Estimated by a model fitted to DFT

ML-HSE06 run on β-Si3N4 (P63/m), O–vacancy defect pair (O(i)–V(N)) finished: pair binding energy ((V(N)–O(i))′ formed from V(N)• + O(i)′′, positive if bound) = 4.12 eV
ML-estimated HSE06 run on zinc-blende GaP (F-43m), Lu on Ga's site next to interstitial Cu finished: pair binding energy (neutral pair from neutral constituents, positive if bound) = 0.24 eV
estimated HSE06 run on alpha-Al2O3 (R-3c), Y–W defect pair (Y(Al)–W(Al)) finished: pair binding energy (Fermi level at the valence band maximum, positive if bound) = -0.24 eV
estimated HSE06 run on wurtzite AlN, Cl–Be defect pair (Cl(i)–Be(Al)) finished: pair binding energy ((Be(Al)–Cl(i))′′ formed from Be(Al)′ + Cl(i)′, positive if bound) = 0.19 eV
surrogate HSE06 run on ordered Hf0.5Zr0.5O2 (Pc), Fe–As defect pair (Fe(Hf)–As(Hf)), an ordered alloy finished: pair binding energy ((As(Hf)–Fe(Hf))• formed from As(Hf)• + Fe(Hf)×, positive if bound) = 0.25 eV
surrogate HSE06 run on bixbyite In2O3 (Ia-3), Mg on In's site next to Ta on In's site finished: pair binding energy (Fermi level at the conduction band minimum, positive if bound) = 0.89 eV
estimated HSE06 run on zinc-blende AlAs, Ni–Fe defect pair (Ni(i)–Fe(Al)) finished: pair binding energy (neutral pair from neutral constituents, positive if bound) = 0.41 eV
ML-HSE06 run on beta-Ga2O3 (C2/m), H–Fe defect pair (H(i)–Fe(i)) finished: pair binding energy ((Fe(i)–H(i))••• formed from Fe(i)•• + H(i)•, positive if bound) = -0.6 eV
surrogate HSE06 run on low quartz (SiO2), O–F defect pair (O(i)–F(O)) finished: pair binding energy (Fermi level at the valence band maximum, positive if bound) = -0.41 eV
estimated HSE06 run on CuAu-type In0.5Ga0.5As, N–B defect pair (N(i)–B(In)), an ordered alloy finished: pair binding energy ((B(In)–N(i))× formed from B(In)× + N(i)×, positive if bound) = 0.75 eV
estimated HSE06 run on zinc-blende GaAs, Be–B defect pair (Be(Ga)–B(Ga)) finished: pair binding energy ((B(Ga)–Be(Ga))′ formed from B(Ga)× + Be(Ga)′, positive if bound) = -0.07 eV
ML-estimated HSE06 run on ferroelectric orthorhombic HfO2, vacancy–Cd defect pair (V(Hf)–Cd(Hf)) finished: pair binding energy (Fermi level at the host's own trapped hole's level, positive if bound) = 0.97 eV
ML-estimated HSE06 run on Si2N2O (Cmc21), Ga–C defect pair (Ga(Si)–C(N)) finished: pair binding energy ((C(N)–Ga(Si))•• formed from C(N)• + Ga(Si)•, positive if bound) = 1.1 eV
surrogate HSE06 run on ZnGaInO4 (P2/m), Na–Na defect pair (Na(Ga)–Na(Ga)), an ordered alloy finished: pair binding energy ((Na(Ga)–Na(Ga))• formed from Na(Ga)× + Na(Ga)•, positive if bound) = 1.31 eV
ML-HSE06 run on zinc-blende ZnSe (F-43m), vacancy–Ti defect pair (V(Se)–Ti(Zn)) finished: pair binding energy ((Ti(Zn)–V(Se))× formed from Ti(Zn)× + V(Se)×, positive if bound) = 0.66 eV
ML-HSE06 run on diamond-cubic Ge (Fd-3m), interstitial F next to interstitial Ni finished: pair binding energy (Fermi level at the valence band maximum, positive if bound) = 0.21 eV
ML-estimated HSE06 run on diamond cubic Si (Fd-3m), Ni–Fe defect pair (Ni(i)–Fe(i)) finished: pair binding energy (neutral pair from neutral constituents, positive if bound) = 0.18 eV
ML-HSE06 run on cuprite (Cu2O), Fe–F defect pair (Fe(i)–F(i)) finished: pair binding energy (Fermi level in the middle of the gap, positive if bound) = 0.95 eV
ML-estimated HSE06 run on rhombohedral AlLaO3 (R-3c), P–P defect pair (P(O)–P(Al)) finished: pair binding energy ((P(Al)–P(O))••••••• formed from P(Al)•• + P(O)•••••, positive if bound) = -0.87 eV
ML-estimated HSE06 run on C (Fd-3m), Al on C's site next to Zn on C's site finished: pair binding energy ((Al(C)–Zn(C))′′ formed from Al(C)′ + Zn(C)′, positive if bound) = -0.24 eV
ML-estimated HSE06 run on cubic InP (F-43m), Y–In defect pair (Y(In)–In(P)) finished: pair binding energy (Fermi level at the valence band maximum, positive if bound) = 0.26 eV
ML-estimated HSE06 run on hexagonal La2O3, Na–Na defect pair (Na(i)–Na(i)) finished: pair binding energy ((Na(i)–Na(i))× formed from Na(i)× + Na(i)×, positive if bound) = 0.32 eV
surrogate HSE06 run on 4H-SiC, N–In defect pair (N(C)–In(C)) finished: pair binding energy ((In(C)–N(C))× formed from In(C)′ + N(C)•, positive if bound) = 0.82 eV
surrogate HSE06 run on α-CaF2, Zr–Hf defect pair (Zr(Ca)–Hf(Ca)) finished: pair binding energy ((Hf(Ca)–Zr(Ca))•••• formed from Hf(Ca)•• + Zr(Ca)••, positive if bound) = -1.12 eV
estimated HSE06 run on rock-salt MgO, Lu–F defect pair (Lu(Mg)–F(O)) finished: pair binding energy ((F(O)–Lu(Mg))•• formed from F(O)• + Lu(Mg)•, positive if bound) = -0.64 eV
ML-predicted HSE06 run on wurtzite ZnO (P63mc), Li–Ca defect pair (Li(Zn)–Ca(Zn)) finished: pair binding energy ((Ca(Zn)–Li(Zn))′ formed from Ca(Zn)× + Li(Zn)′, positive if bound) = 0.02 eV
surrogate HSE06 run on m-ZrO2, Na–C defect pair (Na(Zr)–C(O)) finished: pair binding energy ((C(O)–Na(Zr))••• formed from C(O)•••••• + Na(Zr)′′′, positive if bound) = 4.13 eV
ML-predicted HSE06 run on tungstenite (WS2) (P63/mmc), Zn–P defect pair (Zn(W)–P(S)) finished: pair binding energy ((P(S)–Zn(W))′′ formed from P(S)′ + Zn(W)′, positive if bound) = -0.07 eV
surrogate HSE06 run on wurtzite GaN (P63mc), In on Ga's site next to a vacancy of Ga finished: pair binding energy ((In(Ga)–V(Ga))× formed from In(Ga)× + V(Ga)×, positive if bound) = 0.11 eV
ML-HSE06 run on cubic CeO2, Ni–N defect pair (Ni(Ce)–N(O)) finished: pair binding energy ((N(O)–Ni(Ce))• formed from N(O)••• + Ni(Ce)′′, positive if bound) = 2.54 eV
ML-HSE06 run on zinc-blende CdTe (F-43m), vacancy–Li defect pair (V(Te)–Li(Cd)) finished: pair binding energy (Fermi level at the valence band maximum, positive if bound) = 0.74 eV
ML-predicted HSE06 run on rutile TiO2 (P42/mnm), Re on Ti's site next to interstitial Mn finished: pair binding energy (Fermi level in the middle of the gap, positive if bound) = -0.21 eV